Approximate values: calculated results with some random noise added.

Approximate hybrid DFT (HSE06) shift of the band offsets (Ge less Si0.25Ge0.75) for the Ge/Si0.25Ge0.75(001) heterojunction with an interfacial Ge or Si atom replaced by Sn (1.59·10¹⁴ at./cm²) (remark: the alloy is an ordered stand-in): 0.0 eV.
In this work, the shift of the band offsets (Si0.5Ge0.5 less Si) for interstitial O at the Si0.5Ge0.5/Si(001) interface (0.84·10¹⁴ at./cm²) (remark: the alloy is an ordered stand-in) at the approximate DFT (r2SCAN) level is 0.03 eV.
In approximate hybrid DFT (HSE06), the shift of the band offsets (Si0.5Ge0.5 less Si) associated with the Si0.5Ge0.5/Si(110) heterojunction with C on an interfacial Ge or Si site (1.19·10¹⁴ at./cm²) (remark: the alloy is an ordered stand-in) is 0.01 eV.
Method: approximate DFT (r2SCAN); property: shift of the band offsets (InAs less GaSb); structure: the InAs/GaSb(001) heterojunction with an interfacial P_Sb defect (1.33·10¹⁴ at./cm²); value: about 0.00 eV.
Within the approximate DFT (r2SCAN) approximation, the shift of the band offsets (AlAs less GaAs) for a substitutional Sc impurity (Al or Ga site) at the AlAs/GaAs(001) interface (0.78·10¹⁴ at./cm²) takes the value about 0.04 eV.
Result for the Si0.75Ge0.25/Si(110) heterojunction with C on an interfacial Ge or Si site (1.19·10¹⁴ at./cm²) (remark: the alloy is an ordered stand-in), approximate DFT (r2SCAN) level, shift of the band offsets (Si0.75Ge0.25 less Si): 0.0 eV.
The approximate hybrid DFT (HSE06) shift of the band offsets (AlAs less GaAs) for the AlAs/GaAs(001) heterojunction with an interfacial O_As defect (1.56·10¹⁴ at./cm²) (remark: a nearly equal site gives another shift) is 0.02 eV.
The shift of the band offsets (Si0.75Ge0.25 less Si) obtained with approximate DFT (r2SCAN) for C in place of Ge or Si at the interface of Si0.75Ge0.25 on Si(001) (0.42×10¹⁴ per cm²) (remark: the alloy is an ordered stand-in) is about 0.0 eV.
According to approximate DFT (r2SCAN), the shift of the band offsets (AlAs less GaAs) for an interstitial hydrogen atom at the interface of AlAs grown on (001)-oriented GaAs (1.56·10¹⁴ at./cm²) (remark: a nearly equal site gives another shift) equals -0.10 eV.
Q: What is the approximate DFT (r2SCAN) shift of the band offsets (Si0.5Ge0.5 less Si) for the Si0.5Ge0.5/Si(110) heterojunction with C on an interfacial Ge or Si site (0.6·10¹⁴ at./cm²) (remark: the alloy is an ordered stand-in)? A: about 0.00 eV.
Result for the AlN/GaN(0001) heterojunction with an interfacial P_N defect (0.71·10¹⁴ at./cm²), approximate DFT (r2SCAN) level, shift of the band offsets (AlN less GaN): about -0.07 eV.
For H as an interstitial at the interface of AlN on GaN(0001) (2.85×10¹⁴ per cm²), the shift of the band offsets (AlN less GaN) expected from approximate DFT (r2SCAN) is -0.15 eV.
Method: approximate DFT (r2SCAN); property: shift of the band offsets (Si less Si0.75Ge0.25); structure: the Si-on-Si0.75Ge0.25(001) heterojunction with Pb incorporated on an interfacial Ge or Si lattice site (1.66·10¹⁴ at./cm²) (remark: the alloy is an ordered stand-in); value: about -0.01 eV.
Q: What is the approximate hybrid DFT (HSE06) shift of the band offsets (GaAs less Ge) for the GaAs/Ge(110) heterojunction with Si replacing an interfacial Ge atom (1.46·10¹⁴ at./cm²)? A: 0.01 eV.
